VCuNa2Cl6 in P-3m1, No. 164 by ML-r²SCAN+U+rVV10 => effective mass of a hole (m*_h) 5 m₀
C14H8Cl2O2 in P2/c, No. 13 by ML-r²SCAN+rVV10 => effective mass of a hole (m*_h) 5 m₀
Ag2Na2IO2F in Pbam, No. 55 by ML-r2SCAN => effective mass of a hole (m*_h) 1.2 m₀
SbSeI in Pnma, No. 62 by ML-r²SCAN+rVV10 => effective mass of a hole (m*_h) 1.0 m₀
Ba3La4FeCu8Se8O8 in P1 by ML-r2SCAN => effective mass of a hole (m*_h) 3.2 m₀
TiSnO4 in C2/m, No. 12 by ML-r2SCAN => effective mass of a hole (m*_h) 2.8 m₀
AgSbS2 in Pnma, No. 62 by ML-r²SCAN+rVV10 => effective mass of a hole (m*_h) 1.3 m₀
CoBr2 in Ibam, No. 72 by ML-r²SCAN+U+rVV10 => effective mass of a hole (m*_h) 3.1 m₀
MnBa2N3 in P-1, No. 2 by ML-r2SCAN => effective mass of a hole (m*_h) 3.1 m₀
Ta2RuO6 in P63, No. 173 by ML-r²SCAN+U => effective mass of a hole (m*_h) 6 m₀
AlKF4 in Pnma, No. 62 by ML-r2SCAN => effective mass of a hole (m*_h) 11 m₀
Ca2CdN12 in C2/m, No. 12 by ML-r2SCAN => effective mass of a hole (m*_h) 2.9 m₀
Gd4ThS10 in I4/m by ML-r2SCAN => effective mass of a hole (m*_h) 1.0 m₀
CoVP2O7 in P21/c, No. 14 by ML-r²SCAN+U => effective mass of a hole (m*_h) 22 m₀
YbO2H2F in P21/m, No. 11 by ML-r²SCAN+rVV10 => effective mass of a hole (m*_h) 4 m₀
CuSrSbTe3 in P21/m, No. 11 by ML-r²SCAN+rVV10 => effective mass of a hole (m*_h) 0.9 m₀
Na2Ra3Si2O8 in P1, No. 1 by ML-r2SCAN => effective mass of a hole (m*_h) 8 m₀
KNaCaH4 in I4mm by ML-r2SCAN => effective mass of a hole (m*_h) 2.7 m₀
Co3Pb3Cl14F7 in P3 by ML-r²SCAN+rVV10, averaged at 300 K => average hole effective mass 6 m₀
KSr2Si3O9H in R3m, No. 160 by ML-r2SCAN => effective mass of a hole (m*_h) 8 m₀
RuNiTeO6 in P42nm, No. 102 by ML-r²SCAN+U => effective mass of a hole (m*_h) 5 m₀
Sc2Pr2ZnO7 in I4/mmm, No. 139 by ML-r2SCAN => effective mass of a hole (m*_h) 1.4 m₀
Li3Rb4As2S7 in P-1, No. 2 by ML-r2SCAN => effective mass of a hole (m*_h) 6 m₀
CdCr2Sr3O9 in C2, No. 5 by ML-r²SCAN+U => effective mass of a hole (m*_h) 7 m₀
CsInP2S7 in I41/a by ML-r²SCAN+rVV10, without spin-orbit coupling, averaged at 300 K, over all directions => average hole effective mass 4 m₀
Ga2InTe3 in C2/m, No. 12 by ML-r²SCAN+rVV10 => effective mass of a hole (m*_h) 0.6 m₀
ordered K1.75Na0.25PbI4 in P2/c, No. 13 by ML-r2SCAN => effective mass of a hole (m*_h) 2.4 m₀
ordered Li6AsBr1.5Cl1.5 in I4/m, No. 87 by ML-r2SCAN => effective mass of a hole (m*_h) 1.5 m₀
C12H12N2O6 in P-1, No. 2 by ML-r²SCAN+rVV10 => effective mass of a hole (m*_h) 8 m₀
Sr4ReHC2Br4 in P-1, No. 2 by ML-r2SCAN => effective mass of a hole (m*_h) 8 m₀
Pb3SbF9 in P4/nmm by ML-r²SCAN+rVV10 => effective mass of a hole (m*_h) 2.8 m₀
Al2Cs2OSe3 in P-1, No. 2 by ML-r2SCAN => effective mass of a hole (m*_h) 3 m₀